1. CuAg2SO4F3 (C2/c), (100) surface: ML-r²SCAN+U E_vac − E_VBM 6.96 eV
2. NiGa on Ge(111): ML-r2SCAN interfacial energy 0.71 J m⁻²
3. tetragonal Ti₅NbZn₄ (P4/mmm, tetragonal): ML-r2SCAN estimated band gap 0.00 eV
4. hexagonal Sr(0001)/orthorhombic Y₃TaO₇(010) interface: ML-r²SCAN+rVV10 with HSE06 band edges (remark: this method failed a lab check) n-SBH 0.43 eV
5. Zr2Ta3C4O (R-3m), Zr and C on each other's sites, charge: 0: ML-r2SCAN formation energy of a close antisite pair 9.52 eV
6. Rb4Y4Mg3BeTe12 (P21/m): ML-r²SCAN+rVV10 m_h* 0.70 m0
7. VPt₂–GaSb(100) interface: ML-r²SCAN with HSE06 band edges (remark: this method failed a lab check) n-SBH 0.46 eV
8. Li(110) on ZnF2(110) (rutile structure): ML-r²SCAN+rVV10 (remark: this method failed a lab check) work of separation W_sep 1.71 J m⁻²
9. a-BCNH (atomic ratio B:C:N:H = 42:27:25:6, ρ = 2.965 g/cm³): ML-r2SCAN (remark: a learned potential made the glass) ε(0) 10.0
10. K3RbTl2Cd4Cl14 (I4/mmm): ML-r²SCAN+rVV10 m_h* 1.63 m0
11. W (Pm-3n), dilute Ru solute: ML-r2SCAN dissolution energy from the elemental solute 0.11 eV
12. rhombohedral ScIrO₃ (R3c, rhombohedral), O vacancy (V_O) diffusion, ion charge: -2, path: the easiest: ML-r²SCAN+rVV10 on a learned potential's paths migration barrier E_m 1.74 eV
13. a-SiO₂/(Al,Ge)O_x/a-HfO₂ (Al:Ge = 50:50 in the interlayer): ML-r2SCAN (remark: a learned potential made the glass; this method failed a lab check; the HfO2 is largely crystalline) gate threshold voltage shift 0.121 V
14. Si₃Ge/a-Zr₂Nd₂O₇ interface: ML-r²SCAN with hybrid band edges (remark: a learned potential made the glass; this method failed a lab check; 4f levels left out) electron barrier height 1.85 eV
15. VTa3Se8 (P-3m1): ML-r²SCAN+rVV10 formation energy -0.92 eV atom⁻¹
16. orthorhombic MgNb₂O₆ (Pbcn, orthorhombic), Nb vacancy: ML-r²SCAN with HSE06 band edges (remark: further charges may be stable) E(0/-1) - E_VBM 2.20 eV